Estimates, from a fitted model

Columns: ML-estimated lattice constant a [ångströms]; ML-estimated nanoindentation hardness [GPa]; ML-estimated volume per atom [Å³]
Fe0.92Cr2S3.3Te0.7 [Fd-3m] 9.67, 2.87, 18.5
Pt2Mn5 [P6_3/mmc] 3.948, 4.05, 14.3
ZrK2GdP3O12 [P213] 10.11, 5.1, 14.8
Gd0.98Co0.02H3O3 [P6_3/m] 6.92, 3.56, 8.9
Ba2CoO2Cl2 [I4/mmm] 4.155, 3.00, 20
Eu0.8Sm0.2VO4 [I41/amd] 7.78, 7.0, 13.9
Ag0.3Na0.7SbO3 [R-3] 8.90, 2.91, 13.2
Nb5Dy9O5 [P4/n] 6.66, 4.88, 19.4
AuP2 [P4/nmm] 5.275, 5.0, 18.5
CeNiSeO [P4/nmm] 3.892, 4.93, 17.0
huntite-type SmGa3B4O12 9.18, 11.3, 9.7
Co3Ge0.56In1.44S2 [R-3m] 5.824, 5.8, 15.4
Cs4GeSe4 [P-42_1c] 12.26, 0.94, 39
CuKNaF4 [P6_3] 6.75, 1.90, 14.2
Li0.3TaS1.98Se0.02 [P6_3/mmc] 5.996, 4.67, 18.4
Sn0.95Si0.05Te [Fm-3m] 6.46, 0.57, 31
Tm6Zn4SO12 [I-43m] 8.92, 7.4, 13.7
Rb2TlBiF6 [Fm-3m] 8.82, 1.30, 22
ScAl8Cu4 [I4/mmm] 8.46, 8.0, 15.0
Cr21Cs5Se23 [P6_3/m] 9.25, 2.12, 23
Fe2Ir3O8 [P63mc] 5.034, 10.2, 10.8
Sc1.92Nb0.08SiGe2Ir5 [P4/mbm] 8.76, 9.5, 15.1
Mn0.747In0.083Ge0.93Bi1.99Te5 [P-3m1] 4.301, 0.87, 30
MnCoRh [Fm-3m] 3.694, 3.20, 13.2
GaCs3Cl6 [I4_1/a] 11.28, 0.78, 35
Ba4B3CN6 [Im-3m] 9.71, 4.78, 17.9
GdGa2Ni2C [I4/mmm] 3.899, 5.2, 14.2
HoSi2Ag2 [I4/mmm] 4.125, 3.61, 18.2
Fe0.25Mn0.25Hg0.25In0.17PSe3 [R-3] 8.68, 2.01, 25
Ta3Te12Ag [P4/mnc] 8.22, 1.82, 29
Ag3GaAl2 [P6_3/mmc] 4.542, 3.06, 16.8
Gd5HO8 [P6_3mc] 7.14, 7.2, 13.5